Surrogate-model predictions for materials that may not exist (not first-principles results).

Calculations on C_Bi in BiSbSe3 in Pnma (optimal growth conditions for forming the defect) with ML-r²SCAN+rVV10 with HSE06 band edges (remark: further charges may be stable) yield a ΔH_f (E_F = E_VBM + E_g/2) of 2.76 eV.
Calculations on interstitial As in In3AlAs4 in I-42m (in the growth that favours it most) with ML-r²SCAN+rVV10 with HSE06 band edges (remark: further charges may be stable) yield a ΔH_f (E_F = E_VBM + E_g/2) of 2.72 eV.